Surrogate-model predictions

Fm-3m platinum (111) grown on P2$_1$3 PtAl (100) by ML-predicted r2SCAN+rVV10 -> work of separation 3.8 J/m²